Surrogate-model predictions

ML-HSE06 run on monoclinic HfO2 (P21/c), Sn on the Hf site next to a Fe atom at an interstitial site finished: charge-conserving binding energy for Sn_Hf(0) + Fe_i(+2) → Sn_Hf–Fe_i(+2) = 0.23 eV